Machine-learning estimates, not calculations

ML-r2SCAN+rVV10 gives P-43m Cu3VSe4(100) on P-43m Cu3TaSe4(100) a work of separation W_sep of 1.19 J m⁻².

ML-r2SCAN+rVV10 predicts that cubic LaZn(111) covered by delafossite PtCoO2(01-12) has a work of separation W_sep of 2.87 J m⁻².

ML-r2SCAN+rVV10 predicts that monoclinic Sc2Si2O7(010) covered by monoclinic Pt5Se4(001) (remark: this method failed a lab check: work of separation) has a work of separation W_sep of 0.65 J m⁻².

ML-r2SCAN+rVV10 gives tetragonal HgCdTe2(001) [zincblende (100)] covered by rhombohedral MoS2(0001) a work of separation W_sep of 0.26 J m⁻².

ML-r2SCAN+rVV10 gives rhombohedral Th3N4(0001) covered by monoclinic TiS3(10-1) a work of separation W_sep of 0.8 J m⁻².

ML-r2SCAN+rVV10 gives hexagonal YCu5(10-10) covered by trigonal Ti2O(10-10) a work of separation W_sep of 3.87 J m⁻².

ML-r2SCAN+rVV10 predicts that orthorhombic SrGa2Te4(110) covered by monoclinic Lu2SiO5(10-1) has a work of separation W_sep of 0.78 J m⁻².

ML-r2SCAN+rVV10 predicts that tetragonal MnIr(112) covered by orthorhombic Ru2Si(001) has a work of separation W_sep of 5.27 J m⁻².

ML-r2SCAN+rVV10 predicts that orthorhombic PtGeSe(010) covered by CsCl-type TiRe(100) (remark: this method failed a lab check: work of separation) has a work of separation W_sep of 2.95 J m⁻².

ML-r2SCAN+rVV10 gives Fm-3m Pt(111) on P63/mmc Mg(10-11) a work of separation W_sep of 3.9 J m⁻².

ML-r2SCAN+rVV10 gives cubic BP(100) covered by cubic CdSe(110) a work of separation W_sep of 1.16 J m⁻².

ML-r2SCAN+rVV10 predicts that Fm-3m La(111) on Pm-3m LaMg(111) has a work of separation W_sep of 1.68 J m⁻².